Machine-learning estimates, not calculations

Compound	Space group	System	Functional	Remark	Result
m-HfO2	-	vanadium interstitial complexed with a W-on-Hf substitution	estimated HSE	shallow levels aren't counted	transition level ε(−2/−3) measured from the VBM 5.35 eV
zinc-blende Si0.5Ge0.5	-	nearest-neighbor H_{i}–Ba_{Si} pair, ordered alloy	ML-estimated HSE	-	pair binding energy (Fermi energy at the conduction band edge, energy released on pairing) 0.25 eV
AsGa	-	nearest-neighbor Si_{As}–Ba_{Ga} pair	estimated HSE	-	pair binding energy (neutral pair from neutral constituents, energy released on pairing) 0.89 eV
α-Al2O3	R-3c	Ca on Al's site next to interstitial Co	ML-HSE	shallow levels aren't counted	transition level ε(0/−1) measured from the VBM 7.01 eV
CSi	F-43m	Ta interstitial migration, 3C, charge state +2	ML-estimated r²SCAN	-	migration barrier 1.9 eV
bixbyite In2O3	-	nearest-neighbor F_{i}–Sc_{In} pair	ML-predicted HSE	shallow levels aren't counted	transition level ε(+1/0) measured from the VBM 0.49 eV
alpha-quartz GeO2	P3121	I on O's site next to Si on Ge's site	ML-predicted HSE	-	pair binding energy (neutral pair from neutral constituents, energy released on pairing) 0.09 eV
O2Zr	P2_1/c	vacancy-mediated Ni diffusion on the Zr sublattice, monoclinic, charge state -2	estimated r²SCAN	-	migration barrier 3.15 eV
N2OSi2	Cmc2_1	nearest-neighbor S_{O}–N_{O} pair	ML-predicted HSE	shallow levels aren't counted	transition level ε(+2/+1) measured from the VBM 0.55 eV
SeZn	-	Mo interstitial migration, charge state +2	estimated r²SCAN	-	migration barrier 0.83 eV
GaN	-	nearest-neighbor N_{i}–Cu_{i} pair	ML-predicted HSE	-	pair binding energy (Cu_{i}⁺² + N_{i}⁺¹ → (Cu_{i}–N_{i})⁺³, energy released on pairing) -0.67 eV
beta-Ga2O3	C2/m	N on O's site next to interstitial Mn	ML-estimated HSE	shallow levels aren't counted	transition level ε(+1/0) measured from the VBM 3.22 eV
OZn	-	nearest-neighbor Sc_{Zn}–Mg_{Zn} pair	surrogate HSE	-	pair binding energy (Mg_{Zn}⁰ + Sc_{Zn}⁺¹ → (Mg_{Zn}–Sc_{Zn})⁺¹, energy released on pairing) 0.02 eV
ordered Hf0.5Zr0.5O2	Pc	nearest-neighbor Mn_{Zr}–Mg_{Hf} pair, ordered alloy	surrogate HSE	shallow levels aren't counted	transition level ε(−1/−2) measured from the VBM 1.58 eV
β-Si3N4	P63/m	B on Si's site next to Be on Si's site	ML-estimated HSE	-	pair binding energy (B_{Si}⁻¹ + Be_{Si}⁻² → (B_{Si}–Be_{Si})⁻³, energy released on pairing) -1.24 eV
cubic O3Y2	Ia-3	nearest-neighbor Co_{i}–Mg_{Y} pair	ML-predicted HSE	-	pair binding energy (Mg_{Y}⁻¹ + Co_{i}⁻¹ → (Mg_{Y}–Co_{i})⁻², energy released on pairing) 0.08 eV
Ge	-	vacancy-mediated Sn diffusion on the Ge sublattice, charge state 0	ML-HSE	-	migration barrier 1.1 eV
cubic AsB	-	nearest-neighbor H_{i}–Ca_{B} pair	ML-predicted HSE	shallow levels aren't counted	transition level ε(+1/0) measured from the VBM 0.07 eV
O2Ti	I4_1/amd	Fe interstitial migration, anatase, charge state +4	ML-estimated r²SCAN	-	migration barrier 0.97 eV
AlN	-	nearest-neighbor Fe_{i}–V_{N} pair	estimated HSE	shallow levels aren't counted	transition level ε(+2/+1) measured from the VBM 2.28 eV
AlAs	-	nearest-neighbor F_{As}–C_{As} pair	estimated HSE	-	pair binding energy (C_{As}⁻¹ + F_{As}⁺² → (C_{As}–F_{As})⁺¹, energy released on pairing) 0.71 eV
CaF2	Fm-3m	Mo migration by the interstitial mechanism, fluorite-type, charge +2	ML-predicted HSE	-	migration barrier 2.14 eV
MgO	-	nearest-neighbor Ni_{i}–H_{i} pair	estimated HSE	-	pair binding energy (H_{i}⁺¹ + Ni_{i}⁰ → (H_{i}–Ni_{i})⁺¹, energy released on pairing) 0.82 eV
GaInO4Zn	P2/m	Ca interstitial migration, ordered crystalline, charge state +2	estimated r²SCAN	-	migration barrier 1.1 eV